According to ML-r²SCAN+rVV10, triclinic IrTaWO7 (P1, triclinic) has an energy by which FM order is favored over the best competing order of -6 meV per magnetic atom.